ML-r2SCAN+rVV10 gives amorphous Al53Si47 oxynitride with 22% N (remark: a learned potential made the glass) an energy of formation of -2.61 eV atom⁻¹.